{"compound": "Na2BeSiS4", "space_group": "I-4", "method": "ML-DFT-r2SCAN", "incompressibility [GPa]": 45}
{"compound": "NbCo5Ga4", "space_group": "P4/mmm", "method": "ML-DFT-r2SCAN", "incompressibility [GPa]": 174}
{"compound": "C10F16O4", "space_group": "Pnnm", "method": "ML-r2SCAN+rVV10", "incompressibility [GPa]": 13}
{"compound": "HoMg2Al21Ga12", "space_group": "Pnma", "method": "ML-DFT-r2SCAN", "incompressibility [GPa]": 75}